A fitted model's guesses for possibly hypothetical materials:

formula & symmetry & system & functional & remark & transition level above valence band (0/-1) [eV] \\
\hline
YCoS$_{3}$ & Pnma, no. 62 & N$_\text{S}$ & ML-HSE06 & further charges may be stable & 0.46 \\
MoS$_{2}$ & P6$_{3}$/mmc, no. 194 & Ti$_\text{Mo}$ & ML-r²SCAN+rVV10 with HSE06 band edges & further charges may be stable & 0.18 \\
double perovskite Ba$_{2}$InNbO$_{6}$ & - & N$_\text{O}$ & ML-DD-RSH-CAM & further charges may be stable & 2.60 \\
ScAsTe & P2$_{1}$3, no. 198 & As$_\text{i}$ & ML-r²SCAN+rVV10 with HSE06 band edges & further charges may be stable & 0.51 \\
LiBAs & P$\bar{3}$m1, no. 164 & As$_\text{Li}$ & ML-r²SCAN with HSE06 band edges & further charges may be stable & 0.85 \\
Ba$_{4}$Nb$_{2}$TeO$_{12}$ & R3m, no. 160 & K$_\text{Ba}$ & ML-r²SCAN with HSE06 band edges & further charges may be stable & 0.85 \\
MoSe$_{2}$ & P6$_{3}$/mmc, no. 194 & Ta$_\text{Mo}$ & ML-r²SCAN+rVV10 with HSE06 band edges & further charges may be stable & 0.10 \\
SnO$_{2}$ & P4$_{2}$/mnm, no. 136 & In$_\text{Sn}$ & ML-HSE06 & further charges may be stable & 0.51 \\
RbBBrH$_{3}$ & P$\bar{1}$, no. 2 & Br$_\text{i}$ & ML-r²SCAN with HSE06 band edges & further charges may be stable & 2.51 \\
ordered Sn$_{0.5}$Si$_{0.5}$O$_{2}$ & I4$_{1}$/amd, no. 141 & Si$_\text{Sn}$ & ML-DD-RSH-CAM & further charges may be stable & 5.59 \\
In$_{6}$Se$_{7}$ & P2$_{1}$/m, no. 11 & Cl$_\text{Se}$ & ML-HSE06 & further charges may be stable & 0.46 \\
pyrite-type PtN$_{2}$ & - & H$_\text{i}$ & ML-HSE06 & further charges may be stable & 1.88 \\
K$_{2}$UO$_{4}$ & I4/mmm, no. 139 & Sm$_\text{U}$ & ML-r²SCAN with HSE06 band edges & further charges may be stable; 4f levels left out & 1.25 \\
La2AcAlO6 & P21/c & N on O's site & ML-DD-RSH-CAM & further charges may be stable & 2.85 \\
Ca5ZnO6 & C2/m & Ni on Zn's site & ML-HSE06 & further charges may be stable & 4.29 \\
Ga$_{2}$Se$_{3}$ & Cc, no. 9 & N$_\text{Se}$ & ML-r²SCAN with HSE06 band edges & further charges may be stable & 0.28 \\